Estimates for ideal, clean interfaces

Within surrogate r2SCAN+rVV10, cubic Sc₃InN(100) on a tetragonal ScPO₄(110) substrate (remark: this method failed a lab check: work of separation) is found to have a work of separation (WoS) of 1.35 J/m2.